Output of a DFT surrogate:

Crystal  Symmetry  Case  Theory  Remark  Result
Sr<sub>2</sub>ZnWO<sub>6</sub>  Fm-3m  -  ML-r2SCAN meta-GGA  -  effective mass of electrons 1.93 m₀
ZnF<sub>2</sub>·2H<sub>2</sub>O  C2/m  -  ML-r²SCAN+rVV10  -  effective hole mass 2.44 m₀
Gd2Mg2Nb3GaSi2N12  Pmn21  (120) surface  ML-r2SCAN meta-GGA  -  E<sub>surf</sub> 1.69 J/m²
Cs<sub>2</sub>KRbH<sub>4</sub> (213) surface  I4/mmm  from the bulk band edges  ML-r2SCAN meta-GGA  -  ionisation energy 3.12 eV
Ga<sub>0.8125</sub>In<sub>0.1875</sub>Sb/InP<sub>0.1875</sub>As<sub>0.8125</sub> interface on InP(001)  -  -  ML-HSE06+SOC  this method failed a lab check  CBO (InAs<sub>0.8125</sub>P<sub>0.1875</sub> − In<sub>0.1875</sub>Ga<sub>0.8125</sub>Sb) -0.81 eV
CaRh<sub>2</sub>Si  P6<sub>3</sub>/mmc  -  ML-r²SCAN, quasi-harmonic to first order  -  r2SCAN-calculated average linear thermal expansivity at T = 300 K 10.7 ppm/K
SVO<sub>3</sub>  R-3  S and V on each other's sites, charge: 0  ML-r2SCAN meta-GGA  -  energy required to interchange two atoms on nearby lattice sites 3.47 eV
MgTiWO<sub>6</sub>  P-31c  Mn on the Ti site (MnTi)  ML-r²SCAN with HSE06 band edges  further charges may be stable  trap level E<sub>t</sub> − E<sub>v</sub> (0/-1) 3.08 eV
GeTeS  Ima2  -  ML-r²SCAN+rVV10  -  effective mass of electrons 0.57 m₀
P4/mmm FePt(001) on Cmc21 Ca3Ti2O7(100)  -  -  ML-r²SCAN+rVV10 with HSE06 band edges  this method failed a lab check  electron barrier height 0.30 eV
63.9HfO<sub>2</sub>–27.2B<sub>2</sub>O<sub>3</sub>–4.8Ta<sub>2</sub>O<sub>5</sub>–4.1La<sub>2</sub>O<sub>3</sub> glass (mol%)  -  -  ML-r²SCAN with HSE06's shift  a learned potential made the glass; this method failed a lab check  estimated E<sub>g</sub> (Tauc) 5.43 eV
Ac7SnPb8  Pa-3  -  ML-r²SCAN+rVV10  -  rigidity modulus 21.2 GPa
TiSb<sub>2</sub> contact on β-Ga<sub>2</sub>O<sub>3</sub>(100)  -  -  ML-r²SCAN with HSE06 band edges  this method failed a lab check  electron barrier height 0.34 eV
amorphous Zn47Ge28In25 oxide  -  -  ML-r2SCAN meta-GGA  a learned potential made the glass  dielectric constant κ (static) 12.5
Hf2Ga on c-BN(001)  -  -  ML-r²SCAN with HSE06 band edges  this method failed a lab check  electron barrier height 3.03 eV
K<sub>2</sub>V<sub>3</sub>ZnF<sub>16</sub>  I4/mmm  -  ML-r²SCAN+U  -  effective hole mass 19.0 m₀